Surrogate-model predictions

estimated r2SCAN+rVV10 run on cubic Laves phase HfMo2(110) covered by tetragonal Mo2N(101) finished: work of separation = 5.09 J/m²
estimated r2SCAN+rVV10 run on tetragonal MnIr(110) covered by face-centered cubic Pt(100) finished: work of separation = 5.24 J/m²